Q: What does ML-DFT-r2SCAN give for Zr2Ti3Mn intermetallic (space group No. 166)?
A: The free-carrier plasma frequency is 2.80 eV.

Q: What does ML-DFT-r2SCAN give for Th2TaCoAs3 (thorium tantalum cobalt arsenide) (space group No. 58)?
A: The free-carrier plasma frequency is 2.11 eV.